A fitted model's guesses

Q: What does ML-r2SCAN+rVV10 with HSE06 band edges give for BaSe (100) deposited on CaH2 (001)?
A: The valence band offset of BaSe with respect to CaH2 is 0.4 eV.

Q: What does ML-r2SCAN+rVV10 with HSE06 band edges give for XeF4 (10-2) deposited on cubic PbTiO3 (110)?
A: The valence band offset of XeF4 with respect to PbTiO3 is -1.8 eV.

Task: estimate the ML-r2SCAN+rVV10 with HSE06 band edges result for MgTe (10-10) deposited on Nd2O3 (0001) (remark: 4f levels left out).
Answer: valence band offset of MgTe with respect to Nd2O3 1.7 eV

Q: What does ML-r2SCAN+rVV10 with HSE06 band edges give for Pn-3m Ag2O(100) on Aea2 Si2CN4(100)?
A: The valence band offset of Ag2O with respect to Si2CN4 is 0.8 eV.

Task: estimate the ML-r2SCAN+rVV10 with HSE06 band edges result for CaBr2 (010) deposited on AcOCl (001).
Answer: valence band offset of CaBr2 with respect to AcOCl 0.2 eV

Q: What does ML-r2SCAN+rVV10 with HSE06 band edges give for PbTe (100) deposited on ZnTe (110)?
A: The valence band offset of PbTe with respect to ZnTe is 0.1 eV.

Q: What does ML-r2SCAN+rVV10 with HSE06 band edges give for P63/mmc BaNiO3(11-20) on Pm-3m Ca3PN(110)?
A: The valence band offset of BaNiO3 with respect to Ca3PN is -2.8 eV.

Task: estimate the ML-r2SCAN+rVV10 with HSE06 band edges result for LiO (0001) deposited on CaZnF4 (101).
Answer: valence band offset of LiO with respect to CaZnF4 3.6 eV

Q: What does ML-r2SCAN+rVV10 with HSE06 band edges give for La2Hf2O7 (110) deposited on Cs2PtCl6 (110), coincidence cell 2?
A: The valence band offset of La2Hf2O7 with respect to Cs2PtCl6 is 1.2 eV.

Task: estimate the ML-r2SCAN+rVV10 with HSE06 band edges result for BiOF (001) deposited on GaF3 (01-12), coincidence cell 2.
Answer: valence band offset of BiOF with respect to GaF3 3.8 eV

Task: estimate the ML-r2SCAN+rVV10 with HSE06 band edges result for KErS2 (10-11) deposited on FeSi (100) (remark: 4f levels left out).
Answer: valence band offset of KErS2 with respect to FeSi -1.4 eV

Q: What does ML-r2SCAN+rVV10 with HSE06 band edges give for Cmc21 Rb2S3(100) on P63/mmc Li3As(10-10)?
A: The valence band offset of Rb2S3 with respect to Li3As is -1.4 eV.

Q: What does ML-r2SCAN+rVV10 with HSE06 band edges give for I41/a CaMoO4(001) on C2/m ZnV2O6(001)?
A: The valence band offset of CaMoO4 with respect to ZnV2O6 is -0.8 eV.

Q: What does ML-r2SCAN+rVV10 with HSE06 band edges give for P4/nmm LaOCl(001) on P63/mmc InGaO3(11-20)?
A: The valence band offset of LaOCl with respect to InGaO3 is -1.1 eV.

Task: estimate the ML-r2SCAN+rVV10 with HSE06 band edges result for SnO2 (110) deposited on cubic HfO2 (111), coincidence cell 2.
Answer: valence band offset of SnO2 with respect to HfO2 -0.5 eV

Task: estimate the ML-r2SCAN+rVV10 with HSE06 band edges result for NaMgF3 (001) deposited on LaP (100).
Answer: valence band offset of NaMgF3 with respect to LaP -6.5 eV

Task: estimate the ML-r2SCAN+rVV10 with HSE06 band edges result for Rb2S3 (110) deposited on tetragonal BaTiO3 (100).
Answer: valence band offset of Rb2S3 with respect to BaTiO3 2.2 eV

Task: estimate the ML-r2SCAN+rVV10 with HSE06 band edges result for HfSe2 (0001) deposited on TiS2 (0001).
Answer: valence band offset of HfSe2 with respect to TiS2 0.1 eV

Q: What does ML-r2SCAN+rVV10 with HSE06 band edges give for Bi2GeTe4 (0001) deposited on Mg3Sb2 (10-11)?
A: The valence band offset of Bi2GeTe4 with respect to Mg3Sb2 is -1.0 eV.

Task: estimate the ML-r2SCAN+rVV10 with HSE06 band edges result for TlF3 (010) deposited on BaSnO3 (100), coincidence cell 3.
Answer: valence band offset of TlF3 with respect to BaSnO3 -2.6 eV

Task: estimate the ML-r2SCAN+rVV10 with HSE06 band edges result for BaWO4 (001) deposited on TaON (100).
Answer: valence band offset of BaWO4 with respect to TaON -1.8 eV

Q: What does ML-r2SCAN+rVV10 with HSE06 band edges give for monoclinic Ga2O3 (100) deposited on InF3 (01-12)?
A: The valence band offset of Ga2O3 with respect to InF3 is 2.4 eV.

Task: estimate the ML-r2SCAN+rVV10 with HSE06 band edges result for ZnF2 (100) deposited on KMgH3 (110).
Answer: valence band offset of ZnF2 with respect to KMgH3 -3.0 eV

Q: What does ML-r2SCAN+rVV10 with HSE06 band edges give for R-3 CaSnF6(01-12) on Pca21 HfO2(110)?
A: The valence band offset of CaSnF6 with respect to HfO2 is -3.4 eV.